Estimates for ideal, clean interfaces

[ML-predicted r²SCAN+rVV10] film of NbIr3(100) on AlSb(100) (remark: this method failed a lab check: work of separation): interface separation energy = 3.88 J/m^2
[ML-predicted r²SCAN+rVV10] Ag(111)–YB2(10−11) interface (remark: this method has passed no lab check, and failed one on pairs that react): work of interfacial separation per unit area = 2 J/m^2
[ML-predicted r²SCAN+rVV10] R-3c Ni3C(10-14) on I-43d Th3Sb4(110) (remark: this method failed a lab check: work of separation): interface separation energy = 3.29 J/m^2
[ML-predicted r²SCAN+rVV10] film of Cu2ZnSnS4(001) on SrN2O6(100): interface separation energy = 0.43 J/m^2
[ML-predicted r²SCAN+rVV10] film of ZrW2(110) on SrMg(110): interface separation energy = 2.36 J/m^2
[ML-predicted r²SCAN+rVV10] film of Gd2BiO2(101) on Ca2Si(001) (remark: this method failed a lab check: work of separation): interface separation energy = 1.16 J/m^2
[ML-predicted r²SCAN+rVV10] film of TiSb2(101) on Cu3Al(100): interface separation energy = 1.98 J/m^2
[ML-predicted r²SCAN+rVV10] film of AlInN2(010) [wurtzite (10-10)] on BaAu2P4(001): interface separation energy = 1.71 J/m^2
[ML-predicted r²SCAN+rVV10] film of HfSi(210) on LaZn(100): interface separation energy = 2.45 J/m^2
[ML-predicted r²SCAN+rVV10] film of VTc(111) on LaNi2(100): interface separation energy = 3.72 J/m^2
[ML-predicted r²SCAN+rVV10] film of Ba2OTe(001) on ferroelectric orthorhombic HfO2(110): interface separation energy = 1.18 J/m^2
[ML-predicted r²SCAN+rVV10] film of ilmenite-type CaSnO3(10-14) on Ga2AsP(112) [zincblende (110)]: interface separation energy = 1.39 J/m^2
[ML-predicted r²SCAN+rVV10] film of Ti(10-10) on BeTe(110) (remark: this method failed a lab check: work of separation): interface separation energy = 2.05 J/m^2
[ML-predicted r²SCAN+rVV10] Pnma PtSi(101) on Ibam Ba2ZnBi2(011) (remark: this method failed a lab check: work of separation): interface separation energy = 1.81 J/m^2
[ML-predicted r²SCAN+rVV10] film of TaS2(0001) on Ir2Si(100): interface separation energy = 1.86 J/m^2
[ML-predicted r²SCAN+rVV10] film of Mo5Si3(110) on NbSi2(0001): interface separation energy = 4.25 J/m^2